Estimates, from a fitted model

Columns: ML-estimated average volume per atom [Å^3]; ML-estimated rigidity modulus [gigapascals]; ML-estimated Debye temperature θ_D [K]; ML-estimated melting point [kelvin]; ML-estimated bulk modulus [gigapascals]
CdPH8Al6ClO3 13.75 24.2 420 1022 43.7
RbDy2Ag3O5 17.08 30.2 252 1541 91
NdTeClO4 16.75 33.3 308 1395 72
Y2Tm2C3 18.18 46.5 320 2014 96
SrLi2MnN3 12.47 47.2 466 1299 76
La2FeS4 22.5 31.9 292 1752 74
CdC5ON6H5Br 12.88 6.3 219 484 13.1
Al0.6CuMn0.4O2 10.86 60 488 1605 155
CsDyS2O8 15.60 19.0 280 1176 35.5
VBiH2Cl4O15 14.08 10.9 235 452 20.6
Na3Ga2P3O12 10.66 61 608 1364 100
Cd2HgBr4 30.1 8.5 126 643 21.1
RbH2IO (space group #221) 22.8 6.4 151 585 13.3
Ru4La12I (space group #15) 30.9 15.5 152 1065 40.1
Cs3CrC6N6 22.1 9.0 184 726 20.2
NbH8Si4Br4O2 (space group #15) 18.20 6.9 188 457 10.4